Predictions of a model fitted to DFT for known or invented materials.

ML-RPBE gives the (10-1) surface of NiRh2S4 (C2/m) an Ead of C using RPBE of 3.29 eV. ML-DFT (r2SCAN) gives the (110) tetragonal intermetallic La4Co surface (I41/amd) a H2O adsorption energy (r2SCAN) of -0.80 eV.